Estimates for ideal, clean interfaces

Fm-3m Pb(100) on Im-3m Mo(100); ML-estimated r2SCAN+rVV10; interfacial work of separation: 2.7 J/m²
half-Heusler VFeSb (110) on an orthorhombic silver copper sulfide (010) substrate; ML-estimated r2SCAN+rVV10; interfacial work of separation: 2 J/m²
P4/nmm BaHCl(001) on P4/nmm AcOCl(001); ML-estimated r2SCAN+rVV10; interfacial work of separation: 0.61 J/m²
C2/c Pd5B2(100) on P63mc ZnO(11-20); ML-estimated r2SCAN+rVV10 (remark: this method failed a lab check: work of separation); interfacial work of separation: 1.65 J/m²
B2 HoRh (110) on a hexagonal CaIn₂P₂ (10-10) substrate; ML-estimated r2SCAN+rVV10 (remark: this method failed a lab check: work of separation); interfacial work of separation: 1.54 J/m²
rhombohedral Ti₅Al₂C₃ (0001) on a hexagonal ZrNi₃ (0001) substrate; ML-estimated r2SCAN+rVV10; interfacial work of separation: 4.49 J/m²
rock-salt terbium arsenide (100) on a tetragonal barium hydride iodide (001) substrate; ML-estimated r2SCAN+rVV10 (remark: this method failed a lab check: work of separation); interfacial work of separation: 0.3 J/m²
cubic titanium carbide (100) on a tetragonal TiGa₃ (001) substrate; ML-estimated r2SCAN+rVV10; interfacial work of separation: 2.36 J/m²
cubic ZrRh₃ (100) on a defect chalcopyrite zinc indium selenide (100) substrate; ML-estimated r2SCAN+rVV10 (remark: this method failed a lab check: work of separation); interfacial work of separation: 2.39 J/m²
Pm-3m TiTc(100) on P-3m1 Zr5Te6(11-20); ML-estimated r2SCAN+rVV10; interfacial work of separation: 3.6 J/m²
orthorhombic CaAg (001) on a cubic ScPd₃ (111) substrate; ML-estimated r2SCAN+rVV10; interfacial work of separation: 2.35 J/m²
orthorhombic zirconium monosilicide (010) on a hexagonal magnesium (0001) substrate; ML-estimated r2SCAN+rVV10; interfacial work of separation: 2 J/m²
monoclinic hafnium tritelluride (001) on a cubic magnesium aluminate (110) substrate; ML-estimated r2SCAN+rVV10 (remark: this method failed a lab check: work of separation); interfacial work of separation: 0.4 J/m²
L12 ThRh₃ (111) on an orthorhombic Ti₃B₄ (001) substrate; ML-estimated r2SCAN+rVV10; interfacial work of separation: 3.95 J/m²
Pnma SrCaGe(001) on P-3m1 Sm2O2Se(01-11); ML-estimated r2SCAN+rVV10; interfacial work of separation: 0.88 J/m²
trigonal silicon ditelluride (0001) on a monoclinic copper germanium selenide (010) substrate; ML-estimated r2SCAN+rVV10 (remark: this method failed a lab check: work of separation); interfacial work of separation: 0.29 J/m²